# Properties predicted by machine learning

ML-r2SCAN meta-GGA predicts that Sr3YS4 in Cmmm has a L* (CIELAB colour) of 30.5.